# Approximate values from a learned model for materials that may not exist (not first-principles results)

an ML model of the study of adsorption in HSE06+D4 (starting from r2SCAN's structures) predicts that the (0001) surface of Th4Sn2O (space group R-3m) has an energy change on hydrogen adsorption using the HSE06 hybrid functional with Grimme's D4 dispersion of -1.04 eV. ML-r2SCAN predicts that LuNi3Ge3SbN2 (space group R3m, #160) has a ρ(300 K) of 29.9 μΩ·cm. ML-r2SCAN gives C4HN5 (space group P2_1, #4) an electron effective mass of 4.8 m_e. ML-r2SCAN with HSE06's shift predicts that amorphous Ge19Si30Te51 (at.%) (remark: a learned potential made the glass; this method failed a lab check) has an estimated Tauc bandgap E_g of 0.86 eV. ML-r2SCAN gives dilute-limit Si incorporation in Sc (scandium) (space group P6_3/mmc, #194) a solution energy relative to the elemental solute of -1.39 eV. ML-r2SCAN+rVV10 with HSE06 band edges predicts that Pm incorporated on the K sublattice in K2MgHfTe4 (space group P2/m, #10) (remark: further charges may be stable; 4f levels left out) has a (0/-) level relative to the valence band maximum of 1.32 eV. ML-r2SCAN predicts that TiN deposited on InGaAs2(110) has a γ_int of 1.82 J/m2. ML-HSE06 predicts that ZnNiSe2O6 (space group R-3c) has an ε_∞ of 3.77. ML-r2SCAN+rVV10 predicts that SrZnSe2 (space group Pmn2_1, #31) has a r2SCAN-BTE orientationally averaged lattice thermal conductivity at room temperature in the isotopically pure limit of 2.00 W/m·K. ML-r2SCAN with hybrid band edges gives ML WS2 with an Al0.9Nd0.1O1.5 overlayer (remark: a learned potential made the glass; this method failed a lab check; 4f levels left out) a ΔE_c (Al0.9Nd0.1O1.5 relative to WS2) of 2.09 eV. ML-r2SCAN+rVV10 predicts that Mg87C13 glass (at.%, mass density 2.475 g cm⁻³) (remark: a learned potential made the glass) has a formation energy per atom (E_form) of 0.23 eV atom⁻¹. ML-r2SCAN predicts that Y2La4C3S3 (space group C2/c, #15) has an electron effective mass of 0.35 m_e. ML-r2SCAN gives Ru-doped Ta at 550 K a Gibbs free energy of grain boundary segregation of -0.44 eV. ML-r2SCAN predicts that CaGa2GeO6 (space group C2/c, #15) has a r2SCAN-BTE orientationally averaged lattice thermal conductivity at room temperature in the isotopically pure limit of 3.7 W/m·K. ML-r2SCAN predicts that the (131) surface of Hf3CuC (space group C222) has a surface energy γ of 2.22 J/m2. an ML model of a dielectric-dependent hybrid+SOC gives the BaTiO3/La0.5Bi0.5ScO3 heterojunction (substrate: SrTiO3(001)) (remark: this method failed a lab check) a ΔE_v (BaTiO3 relative to La0.5Bi0.5ScO3) of -0.76 eV. an ML model of the study of a defect (r2SCAN+rVV10, against HSE06's band edges) predicts that Mn incorporated on the Sn sublattice in ordered MgSnAs0.5P1.5 (space group C2, #5) (remark: further charges may be stable) has a defect formation energy at mid-gap under the most favorable growth conditions of 1.65 eV. ML-r2SCAN+U predicts that Na3CeU2O9 (space group P3m1, #156) has an estimated energy band gap of 1.03 eV. ML-r2SCAN+rVV10 predicts that Sr2Ac2Se5 (space group Cmce, #64) has an electron effective mass of 0.69 m_e. ML-r2SCAN predicts that amorphous Si0.72La0.2Sc0.08O1.307N0.369 (remark: a learned potential made the glass) has a formation energy per atom (ΔE_f) of -2.69 eV atom⁻¹. ML-r2SCAN with HSE06 band edges gives Sb incorporated on the Ge sublattice in Mg6GeO8 (space group Fm-3m, #225) (in the growth that favours it most) (remark: further charges may be stable) a formation energy with the Fermi level at midgap of 0.12 eV. ML-r2SCAN+rVV10 with HSE06 band edges gives the orthorhombic Mo2C(010)/cubic MgO(100) interface, coincidence cell 2 (remark: this method failed a lab check) an electron barrier height of 2.75 eV. ML-HSE06+SOC gives the Al0.5Ga0.5As/Al0.875Ga0.125P heterojunction (substrate: GaAs(001)) (remark: this method failed a lab check) a ΔE_c (Al0.875Ga0.125P relative to Al0.5Ga0.5As) of -0.64 eV. ML-r2SCAN with HSE06 band edges gives Ti5Sn3 deposited on InAs(001) (remark: this method failed a lab check) an electron barrier height of -0.39 eV. ML-r2SCAN predicts that SrBi2RhO6 (space group P2_1/c, #14) has a ΔH_f of -1.51 eV atom⁻¹. ML-r2SCAN+rVV10 gives Ca4LaPTe4 (space group I4/m) a ΔH_f of -1.85 eV atom⁻¹. ML-r2SCAN+U gives Mn2HfAs6 (space group P-1) a modulus of rigidity (G) of 42.9 GPa. ML-HSE06+SOC predicts that the In0.125Al0.875P/GaAs0.3125P0.6875 heterojunction (substrate: GaAs(001)) (remark: this method failed a lab check) has a ΔE_c (GaAs0.3125P0.6875 relative to In0.125Al0.875P) of 0.37 eV. ML-r2SCAN+rVV10 gives V5Ge (space group P42/mmc) a modulus of rigidity (G) of 80 GPa. ML-r2SCAN predicts that AgAlO2 (silver aluminate) (space group P2, #3) has an effective mass (holes) of 2.28 m_e. ML-r2SCAN predicts that crystalline Zr3TaC4 on amorphous Al2O3 with 7 O/nm² between them (remark: a learned potential made the glass; this method failed a lab check) has an effective gate work function φ_m,eff of 4.15 eV. ML-r2SCAN+rVV10 gives ordered Ca3SbAs0.5P0.5 (space group P2_1/c, #14) (remark: without LO-TO splitting) a maximum zone-center phonon frequency (no LO-TO splitting) of 312 cm-1.